Estimated by a model fitted to DFT

We ran surrogate r2SCAN meta-GGA on diffusion of interstitial Cl in hexagonal La2O3 (triply positive) and found that its migration barrier is 1.5 eV.